| Compound | Space group | Case | Theory | Remark | Result |
|---|---|---|---|---|---|
| CaBe₂Te₃ | Cc, monoclinic | interstitial beryllium, in the growth environment that most promotes this defect | ML-r2SCAN with HSE06 band edges | further charges may be stable | formation energy with Fermi level in mid gap 2.10 eV |
| TiN(100)/Ba₃V₂O₈(0001) | - | - | ML-r2SCAN+rVV10 with HSE06 band edges | this method failed a lab check | electron barrier 0.50 eV |
| YGaP₂(001) [P-4m2] [zincblende (100)] with an OsP₂(101) overlayer | - | - | ML-r2SCAN+rVV10 with HSE06 band edges | - | valence offset (film less substrate) 0.17 eV |
| CaYBePdRh | P4/mbm, tetragonal | - | ML-LDA | - | predicted band gap 0.00 eV |
| MgBeSn₂As₄ | I-4, tetragonal | aluminum at the tin position | ML-HSE06 | further charges may be stable | transition level above valence band (0/-1) 0.02 eV |
| ErSi contact on H-terminated diamond(111) | - | - | ML-r2SCAN with HSE06 band edges | this method failed a lab check; 4f levels left out | electron barrier 3.87 eV |
| PtS₂ | R-3m, rhombohedral | neutral vacancy on the sulfur sublattice, μ_S at the S-rich limit | ML-r2SCAN+rVV10 | - | defect formation energy 2.15 eV |
| amorphous Al64La36 oxide | - | - | ML-HSE06 | a learned potential made the glass | predicted gap with tail states 5.22 eV |
| a-Nb₂O₅-TiO₂ (molar ratio 38.9:61.1) | - | - | ML-r2SCAN+rVV10 | a learned potential made the glass | density 4.22 g/cm³ |
| BaAg₆In₆ | Immm, orthorhombic | - | ML-r2SCAN | - | shear modulus 27.3 GPa |
| Ca₃Co(SeO₃)₄ | I4₁/a, tetragonal | - | ML-r2SCAN+U | - | energy of formation -1.88 eV per atom |
| Nb(110) on NiGe(011) (MnP structure) | - | - | ML-r2SCAN+rVV10 | this method failed a lab check | work of separation 3.43 J/m² |
| BaCaLu₂O₅ | Cmc2₁, orthorhombic | - | ML-r2SCAN | - | energy of formation -3.45 eV per atom |
| Sn₆SbTe₃Se₂ | C2/m, monoclinic | - | ML-r2SCAN+rVV10 | - | energy of formation -0.25 eV per atom |
| film of Hf₃Ag on a-Al₂O₃ | - | - | ML-r2SCAN | a learned potential made the glass; this method failed a lab check | effective work function 3.69 eV |
| CaAl₂Br₈ | C2/m, monoclinic | - | ML-r2SCAN+rVV10 | - | hole mass 3.9 m_e |
| HfSi(001)/Mg₂P₂O₇(001) [P-1] interface | - | - | ML-r2SCAN+rVV10 | this method failed a lab check | work of separation 0.80 J/m² |
| KZnGeAs₂ | P-1, triclinic | (1-11) surface plane, from the bulk band edges | ML-HSE06 | - | ionization potential 4.15 eV |
| ScIrSb₂ | Cmcm, orthorhombic | (110) surface plane | ML-r2SCAN | - | work function 4.12 eV |
| CsRb₃Y₂Cu₂Br₁₂ | Fm-3m, cubic | - | ML-r2SCAN+rVV10 | - | hole mass 2.64 m_e |
| Cs₂TlVTe₃Se | Pmn2₁, orthorhombic | temperature: 300 | ML-r2SCAN+rVV10 | - | mean lattice thermal conductivity with one isotope of each element at 300 K by the Boltzmann equation in r2SCAN 0.240 W/(m K) |
| Zr2AgN | P63/mmc | (10-10) surface | ML-RPBE | - | adsorption energy of CO by RPBE -1.64 eV |
| MgCoBr₄ | Cmcm, orthorhombic | (041) surface plane | ML-r2SCAN | - | surface energy 0.15 J/m² |
| SrAs2O(BO3)2 | P63/m | - | ML-r2SCAN+rVV10 | - | predicted band gap 4.64 eV |
| a-Ga₂O₃-SiO₂-B₂O₃ (molar ratio 32.6:58.2:9.2) | - | - | ML-r2SCAN+rVV10 | a learned potential made the glass | formation energy -2.44 eV/atom |
| YSc₂O₃F₃ | Aem2, orthorhombic | - | ML-r2SCAN | - | electronic permittivity 3.43 |
| HfMn₂Al₁₀ | Cmcm, orthorhombic | - | ML-r2SCAN | - | bulk modulus 100 GPa |
| AlB₃C₃ | P2₁/c, monoclinic | - | ML-r2SCAN | - | static permittivity 11.3 |
| NiInZrS₃ | P-1, triclinic | (001) surface plane | ML-RPBE | - | adsorption energy of CO by RPBE -0.22 eV |
| Hf5O(AsO4)6 | P-31c | - | ML-r2SCAN | - | shear modulus 42.1 GPa |
| Mn₅Si₃ contact on InAs(001) | - | - | ML-r2SCAN with HSE06 band edges | this method failed a lab check | electron barrier -0.42 eV |
| GaAs0.75P0.25/In0.625Ga0.375P on GaAs0.8125P0.1875(001) | - | - | ML-HSE06 + SOC | this method failed a lab check | electron barrier from the first layer into the second -0.14 eV |